Mn5Sn2BSe2 (space group Cm)
functional: ML-r2SCAN meta-GGA
average sound velocity: 2.36 km s⁻¹

Bi2AsTe3 (space group P-3m1)
functional: ML-r²SCAN+rVV10
avg. Im ε_inter for λ from 800 to 2500 nm: 47.5

Sc3MoMn8 (space group P1)
functional: ML-r2SCAN meta-GGA
imaginary part of the interband dielectric function at 3 eV: 15.1

N24H26Fe (space group #2)
functional: ML-r²SCAN+rVV10
energy offset ΔE to the next same-spin valence band: 0.177 eV

CuAu(101) on VN(110) (rock salt structure)
functional: ML-r²SCAN+rVV10
remark: this method failed a lab check
adhesion work (no more than twice the surface energy of the metal): 2.42 J m-2

BaOs2 (space group #227)
functional: ML-r2SCAN meta-GGA
imaginary part of the interband dielectric function at 1.5 eV: 35.2

PtSb2H4F16 (space group #2)
functional: ML-r²SCAN+rVV10
stiffness coefficient c33: 32 GPa

Na3SrMnN3 (space group #148)
functional: ML-r2SCAN meta-GGA
magnetic energy difference ΔE = E_other − E_FM (lowest-energy other order): -7 meV per magnetic atom

AgCsIn2Te4 (space group #14), 300 K
functional: ML-r²SCAN+rVV10
isochoric volumetric heat capacity: 1.08 MJ/(m³ K)

La2MgMnO6 (space group #14), 300 K
functional: ML-r2SCAN meta-GGA
τ_median of heat-conducting phonons: 15.4 ps

TlPt2Se3 (space group #164), Cl dopant on a Se site, under the most favorable growth conditions for the defect
functional: ML-r²SCAN with HSE06 band edges
remark: further charges may be stable
E_f(q = +1, E_F = E_VBM): 0.84 eV

Sr3Al3Ti2SbO14 (space group #150)
functional: ML-r2SCAN meta-GGA
estimated hydrostatic deformation potential of the lowest direct gap (dE/d ln V): -2.56 eV

ZnB2Te4 (space group I-4), at 300 K
functional: ML-r²SCAN+rVV10
anharmonic linewidth/frequency (heat-capacity-weighted, %): 0.58

Ba4TaS2F21 (space group #8)
functional: ML-r²SCAN+rVV10 and r²SCAN
electron Fröhlich coupling constant: 19.6

BePt2Cu (space group #125)
functional: ML-r2SCAN meta-GGA
estimated band gap including spin-orbit coupling: 0.01 eV

MgRu3S4O12 (space group #204)
functional: ML-r²SCAN+U and HSE06
integrated molar absorption coefficient of the strongest IR band: 6354 km/mol

Nb3Sn on diamond(111)
functional: ML-r²SCAN with HSE06 band edges
remark: this method failed a lab check
p-type barrier height: 1.29 eV

Mg2P2O7 (space group Amm2)
functional: ML-r²SCAN + SOC
r²SCAN energy gap with spin-orbit interaction: 5.91 eV

Cs2Pb(FO3)2Cl2 (space group I41/amd)
functional: ML-HSE06 hybrid DFT
refractive index: 1.593

cubic Mg2Sn(111) covered by orthorhombic CoAsS(010)
functional: ML-r²SCAN+rVV10 with HSE06 band edges
band offset CBM(CoAsS) − CBM(Mg2Sn): 0.59 eV

FeAsCl8 (space group #26)
functional: ML-r²SCAN+U+rVV10 shifted to the HSE06 gap
n (E ∥ c, λ = 589 nm): 1.94

zinc gallium telluride (space group #82)
functional: ML-r²SCAN and r²SCAN+rVV10
ionic dielectric constant: 2.43

Zr5TaN6 (space group #12)
functional: ML-r2SCAN meta-GGA
stiffness coefficient c66: 148.5 GPa

MnZr(AsO4)2 (space group #119)
functional: ML-r²SCAN+U
magnon energy bandwidth: 1.35 meV